Crystal & Space group & Functional & Mean electron mass [m_e] \\
\hline
NdMo2SbO9 & #15 & ML-DFT (r2SCAN) & 3.1 \\